Output of a DFT surrogate for possibly hypothetical materials.

Crystal; Symmetry; Case; Functional; Ionization energy [eV]
MgTe2O5; Pbcn; (100) surface, from the bulk band edges; ML-r2SCAN meta-GGA; 5.38
(0 1 0) YBi₃Mo₂O₁₀ surface; P1; from the bulk band edges; ML-r2SCAN+U; 4.46
Rb2Ag2GeO4; P-1; (101) surface, from the bulk band edges; ML-HSE06 hybrid DFT; 4.57
CdNiFe4O8; C2/m; (10-1) surface, from the bulk band edges; ML-r2SCAN+U; 5.79
(1 1 0) MgGeAs₂ surface; Pna2₁; from the bulk band edges; ML-HSE06 hybrid DFT; 5.18
(0 0 1) AgHfF₅ surface; Immm; from the bulk band edges; ML-HSE06 hybrid DFT; 8.38
Na3BP2; C2/c; (11-1) surface, from the bulk band edges; ML-r2SCAN+rVV10; 3.81
(0 0 1) BeV₂O₄ surface; P2₁/c; from the bulk band edges; ML-r2SCAN+U; 4.54